Estimates for ideal, clean interfaces

MoP(0001)/Ga(100) interface | estimated r²SCAN+rVV10 | ideal work of separation 4.03 J m⁻²
Pnma SrRuO3(100) on P-3m1 Co2AlSi2(11-20) | estimated r²SCAN+rVV10 | ideal work of separation 2.17 J m⁻²